Within ML-r2SCAN+rVV10 with HSE06 band edges, monolayer HfSe2 on Zn(0001) (remark: this method failed a lab check) is found to have an electron barrier of 0.22 eV.

Within ML-r2SCAN+rVV10 with HSE06 band edges, single-layer PtSe<sub>2</sub> supported on VS<sub>2</sub> (remark: this method failed a lab check) is found to have an electron barrier of 1.23 eV.

Within ML-r2SCAN+rVV10 with HSE06 band edges, single-layer ZrNCl supported on PtTe (remark: this method failed a lab check) is found to have an electron barrier of 0.29 eV.

Within ML-r2SCAN+rVV10 with HSE06 band edges, single-layer α-In<sub>2</sub>Se<sub>3</sub> (octahedral In down) supported on TaSe<sub>2</sub> (remark: this method failed a lab check) is found to have an electron barrier of 0.25 eV.